This document contains no calculations or measurements, only machine-learned estimates of what each named method would give. Some random noise has been added.

With estimated HSE06, the pair stabilization energy (energy saved by combining two neutral defects into a neutral complex) for one Cl atom in an interstitial position in the first coordination shell of interstitial Zn in hafnon, HfSiO4 is 5.0 eV.
According to estimated HSE06, the interstitial trapping energy (energy before capture minus energy after, neutral charge states throughout) for Ge containing one Fe atom in an interstitial position attached to a cluster of four Al substituted next to a vacancy equals 2.5 eV.
We consider an extra Mn atom between lattice sites and one P atom in place of a host Ge atom in adjacent positions in the SiGe, ordered as zinc blende (the real alloy is random) lattice, for which the estimated HSE06 neutral binding energy (referenced to the two isolated neutral defects, positive if pairing is favoured) is 0.43 eV.
Entry for a pair of adjacent defects in silicon comprising the Fe-on-Si substitution and Co at a site normally held by Si: estimated HSE06 neutral-pair binding energy (positive when the pair is more stable than its separate neutral parts) = 0.5 eV.
Within estimated HSE06, the neutral-pair binding energy for the Li_i defect as a nearest neighbour of substitutional Te on the As site in In0.5Ga0.5As, with In and Ga in alternate (001) planes (the real alloy is mostly random) comes to 0.1 eV.
The predicted solute segregation energy (energy with the dopant at its preferred interface site less that with it in the semiconductor) for one O atom in an interstitial position where CaGe meets Si(001) (remark: an idealized interface), using estimated r2SCAN, is about -2.2 eV.
For reference, the estimated HSE06 sequential binding energy (energy with which the preformed neutral cluster holds one further neutral interstitial) for the B_i defect trapped by a monovacancy with two Be substituted in its first shell in silicon is about 4.2 eV.
Estimated HSE06 | a pair of adjacent defects in SiGe, ordered as zinc blende (the real alloy is random) comprising B at a site normally held by Si and the P-on-Ge substitution | neutral-pair binding energy | about 1.1 eV
The estimated HSE06 functional places the pairwise binding energy for P at a site normally held by O next to Ga at a site normally held by Al in Al2O3 (C2/m) (remark: all defects neutral) at 0.58 eV.
Modelling the Fe-on-Si substitution next to Ba at a site normally held by Si in silicon with estimated HSE06, one finds that the neutral complex binding energy is 1.4 eV.
Modelling a complex of Ru at an interstitial site and a single Cd atom replacing W at nearest-neighbour separation in WSe2 (P63/mmc) with estimated HSE06, one finds that the pair binding energy (neutral charge states, negative if unbound) is 1.6 eV.
For the Ti interstitial and an interstitial C atom in adjacent positions in the Ge lattice, we find the estimated HSE06 pair binding energy (energy of the isolated neutral defects minus that of the neutral pair) to be 2.47 eV.
The entry for the ScAs/Ge(001) heterointerface hosting interstitial H (remark: an idealized interface) records the estimated r2SCAN best-site segregation energy as -1.2 eV.
With the estimated r2SCAN+rVV10 functional, the relaxed interfacial work of separation for Ni(111) in contact with MgGa2O4(001) (spinel structure) across an interface containing 13.7 F atoms per square nanometre (remark: this method failed a lab check: a work of adhesion's change between two substrates) works out to about 0.38 J/m2.
With exchange and correlation described by estimated r2SCAN, the relaxed work of separation for the CoAl(110)/TiSi2(001) (C54 structure) boundary decorated with F impurities at 3.8e14 cm⁻² (remark: not checked against measurements) is about 1.6 J/m².
The estimated r2SCAN value of the best-site segregation energy for Te on a host lattice site at the buried interface of WSi2-covered Si(001) (remark: an idealized interface) is about -1.60 eV.
Using estimated r2SCAN, we find that the relaxed separation work for corundum-type Al2O3(11-20) coated with Ta(110), with an amount of S equivalent to 0.20 ML at the boundary (remark: not checked against measurements) is 0.79 J/m2.
Using estimated r2SCAN, we find that the segregation energy per atom (most stable interface position minus a position inside the semiconductor) for an interstitial Zn atom in the interfacial region of CoSi2 (fluorite type)/Si(111) (remark: an idealized interface) is -0.6 eV.
